Estimates, from a fitted model

ML-estimated static dielectric constant ε(0)
LaEr2Ta2RhO11 | 22.5
Ce2O2SiN2 | 17.0
Y2SrSnO6 | 15.7
Ba9Ca3Ge6W2O30 | 14.4
RuCO3 | 7.3
Ba0.3Sr0.7TiO3 | 589
Ba6B7ClO16 | 8.9
RbAgAs2O6 | 8.2
BaPb5O6 | 19.0
K2MgTiO4 | 8.5
Tb3Zr3GeH3O11 | 16.3
Sr4NbGaO8 | 19.8
Ba0.92Sr0.08F2 | 7.5
Yb2ScF9 | 8.9
CsTi2BO6 (I41/acd) | 35.8
BaHf0.1Ti0.9O3 | 195